Estimated by a model fitted to DFT

Within ML-predicted HSE06, Fe at an interstitial site with an extra Fe atom between lattice sites as its nearest neighbour in 3C-SiC is found to have a binding energy (positive if they attract) (Fe_i(0) + Fe_i(0) → Fe_i–Fe_i(0)) of 0.6 eV.
Within surrogate HSE06, the Re_In-Y_Zn complex in crystalline InGaZnO4, with Ga and Zn ordered in rows is found to have a binding energy for all-neutral constituents of 0.19 eV.
A complex of C at a site normally held by O and an interstitial Zn atom at nearest-neighbour separation in wurtzite ZnO was studied in ML-estimated HSE06, where its binding energy associated with C_O(-1) + Zn_i(+2) + e⁻ → C_O–Zn_i(0) equals 2.17 eV.
The Al_Hf-B_Hf pair in monoclinic HfO2 [P21/c] was studied in surrogate HSE06, where its binding energy of the complex formed via Al_Hf(0) + B_Hf(0) → Al_Hf–B_Hf(0) equals 1.5 eV.
The nearest-neighbour pair of the K_Hf substitutional defect and the V_O defect in hafnon, HfSiO4 was studied in ML-predicted HSE06, where its binding energy of the -3 complex equals 0.76 eV.
Substitutional Li on the Mg sublattice next to a K atom at an interstitial site in rock-salt MgO was studied in ML-HSE06, where its E_B (neutral) equals 6.96 eV.
An interstitial F atom next to an interstitial Cu atom in monoclinic ZrO2 was studied in estimated HSE06, where its binding energy associated with Cu_i(+2) + F_i(0) → Cu_i–F_i(+2) equals 0.52 eV.
Within surrogate HSE06, a B_Si substitution beside Ag substituting for Si in diamond cubic Si [Fd-3m] is found to have a binding energy of the neutral pair of 0.8 eV.
The first-neighbour pair formed by Si substituting for O and one Al atom in place of a host In atom in bixbyite In2O3 was studied in ML-estimated HSE06, where its binding energy (positive if they attract) (Al_In(0) + Si_O(+2) → Al_In–Si_O(+2)) equals 1.2 eV.
Within surrogate HSE06, a vacancy of O next to interstitial Cr in θ-Al2O3 is found to have a binding energy of the neutral pair of 1.29 eV.
N on Ge's site next to Zr on Ge's site in diamond-cubic Ge was studied in surrogate HSE06, where its binding energy associated with N_Ge(0) + Zr_Ge(0) → N_Ge–Zr_Ge(0) equals 1.16 eV.
P on Ga's site next to interstitial Ga in wurtzite GaN was studied in estimated HSE06, where its complex binding energy with E_F at the conduction band's bottom equals 2.42 eV.
Within surrogate HSE06, F on As's site next to interstitial F in zinc-blende GaAs is found to have a binding energy with pair and constituents neutral of 2.15 eV.
Within ML-HSE06, a nearest-neighbor pair of a Mn interstitial and substitutional Y on the Mo sublattice in bulk 2H-MoS2 is found to have a complex binding energy, Y_Mo(-2) + Mn_i(+2) → Y_Mo–Mn_i(0) of 1.99 eV.
Within ML-HSE06, I on N's site next to interstitial Cr in 2H-AlN is found to have a binding energy (positive if they attract) (I_N(0) + Cr_i(-1) → I_N–Cr_i(-1)) of 0.97 eV.
Y at a Ga site paired with the In vacancy in CuAu-I ordered InGaAs2 [P-4m2] (an ordered alloy) was studied in ML-estimated HSE06, where its charge-conserving binding energy for Y_Ga(0) + v_In(0) → Y_Ga–v_In(0) equals 0.52 eV.
Within estimated HSE06, B occupying one Ge site next to substitutional C on the O site in alpha-quartz GeO2 [P3121] is found to have a binding energy for all-neutral constituents of 2.81 eV.
Within ML-HSE06, Mg on Sc's site next to interstitial Mn in bixbyite Sc2O3 is found to have a binding energy associated with Mg_Sc(-1) + Mn_i(+3) → Mg_Sc–Mn_i(+2) of 1.44 eV.
Substitutional Nb on the Si sublattice next to a Na interstitial in alpha-quartz SiO2 [P3221] was studied in surrogate HSE06, where its defect-pair binding energy for Nb_Si(0) + Na_i(+1) → Nb_Si–Na_i(+1) equals 0.29 eV.
Within ML-predicted HSE06, the V_In-Cu_i pair in zinc-blende InP is found to have a binding energy with pair and constituents neutral of 1.87 eV.
Within ML-estimated HSE06, the La_Al-Cr_i pair in rhombohedral LaAlO3 is found to have a binding energy of the pair in charge state 0 of 0.45 eV.